Surrogate-model predictions

At the ML-predicted r2SCAN+rVV10 level, a SiTe2(0001)/ZnO(0001)A stack (remark: this method failed a lab check: work of separation) shows a work of separation of 0.77 J/m².

According to ML-predicted r2SCAN+rVV10, a Ba3As2O8(01-12)/Li2AgSb(110) stack has a work of separation of 0.8 J/m².